Machine-learning estimates for real and hypothetical materials.

Calculations on In₀.₆₈B₀.₃₂O₀.₅₄₃N₀.₆₃₈ glass with ML-r2SCAN with HSE06's shift (remark: a learned potential made the glass; this method failed a lab check) yield a predicted optical band gap (Tauc) of 2.07 eV. Calculations on Sr3Lu4O9 (R32) with ML-r2SCAN yield a predicted band-gap energy of 3.61 eV. With ML-r2SCAN, we obtain for Li₃GaZrO₅ (Pna2₁) (remark: without LO-TO splitting) an ω_max(Γ) of 773 cm⁻¹. With an ML model of a dielectric-dependent hybrid+SOC, we obtain for the La₀.₅Y₀.₅Al₀.₇₅In₀.₂₅O₃/Ba₀.₅Sr₀.₅TiO₃ interface, coherently strained to (001)-oriented BiScO₃ (remark: this method failed a lab check) a conduction band lineup (Ba₀.₅Sr₀.₅TiO₃ measured from La₀.₅Y₀.₅Al₀.₇₅In₀.₂₅O₃) of -2.87 eV. Calculations on a cubic HfN(100)/cubic PtP₂(110) Schottky contact with ML-r2SCAN+rVV10 with HSE06 band edges (remark: this method failed a lab check) yield an n-SBH of 1.23 eV. Calculations on the (130) surface of K3Ir4Pt6O23 (I4) with ML-r2SCAN yield a workfunction of 5.45 eV. Calculations on MnVF₄ (P2/m) with ML-r2SCAN+U yield a shear modulus of 27.2 GPa. With ML-r2SCAN with hybrid band edges, we obtain for amorphous In2Ti2O7 on monolayer WS2 (remark: a learned potential made the glass; this method failed a lab check) a conduction-edge offset (In₂Ti₂O₇ minus WS₂) of 0.13 eV. With ML-r2SCAN, we obtain for Cs₃ScO₃ (P1̄) a m_h* of 10.2 mₑ. With ML-r2SCAN+rVV10, we obtain for amorphous Si90B10 oxynitride with 50% N (remark: a learned potential made the glass) a density ρ of 2.64 g/cc. With ML-HSE06+SOC, we obtain for the In₀.₃₁₂₅Ga₀.₆₈₇₅As₀.₆₈₇₅P₀.₃₁₂₅/In₀.₁₈₇₅Al₀.₃₇₅Ga₀.₄₃₇₅P interface, coherently strained to (001)-oriented In₀.₁₈₇₅Al₀.₈₁₂₅As (remark: this method failed a lab check) a valence band lineup (In₀.₃₁₂₅Ga₀.₆₈₇₅As₀.₆₈₇₅P₀.₃₁₂₅ measured from In₀.₁₈₇₅Al₀.₃₇₅Ga₀.₄₃₇₅P) of 0.38 eV. Calculations on BaZn₂SbAs (P4/nmm) with ML-r2SCAN yield a predicted band-gap energy of 0.00 eV. With ML-r2SCAN, we obtain for MgIr5Al4 (P4/mmm) a shear modulus of 134 GPa. With ML-r2SCAN, we obtain for a crystalline Mo₃WN₄ gate electrode on amorphous HfSiO₄ (remark: a learned potential made the glass) a work of separation W_sep without relaxation of 1.30 J/m^2. With ML-r2SCAN+U and HSE06, we obtain for Rb₂LiVF₆ (Fm3̄m) a static k value of 7.5. Calculations on 49.1MgO·36.6SiO₂·14.3Sc₂O₃ glass with ML-r2SCAN (remark: a learned potential made the glass) yield an energy of formation (E_form) of -3.12 eV per atom.